Surrogate-model predictions

formula	space group	case	theory	remark	result
zinc-blende GaAs	F-43m	Ta on Ga's site next to interstitial Na	ML-predicted hybrid DFT (HSE06)	-	association energy (positive = bound) for neutral defects 0.22 eV
beta-silicon nitride	-	P-C pair (P_N–C_i)	estimated hybrid DFT (HSE06)	shallow levels aren't counted	(−/2−) CTL above the VBM 4 eV
beta-gallium(III) oxide	-	Nb-Si pair (Nb_Ga–Si_Ga)	surrogate hybrid DFT (HSE06)	-	association energy (positive = bound) for Nb_Ga^{••} + Si_Ga^{•} → (Nb_Ga-Si_Ga)^{•••} -0.5 eV
zinc-blende ZnSe	-	Re-O pair (Re_Zn–O_i)	ML-hybrid DFT (HSE06)	shallow levels aren't counted	(0/−) CTL above the VBM 2.37 eV
2H-molybdenum disulphide	#194	Mg-Y pair (Mg_Mo–Y_Mo)	estimated hybrid DFT (HSE06)	shallow levels aren't counted	(2−/3−) CTL below the CBM 0.03 eV
wurtzite zinc oxide	#186	Ag-Mn pair (Ag_Zn–Mn_i)	ML-predicted hybrid DFT (HSE06)	shallow levels aren't counted	(2+/+) CTL above the VBM 1.08 eV
monoclinic hafnia	#14	O-W pair (O_Hf–W_Hf)	surrogate hybrid DFT (HSE06)	shallow levels aren't counted	(4−/5−) CTL below the CBM 0.11 eV
rutile titanium dioxide	#136	Al_i diffusion, 1+ charge state	ML-DFT (r2SCAN)	-	migration barrier 1.2 eV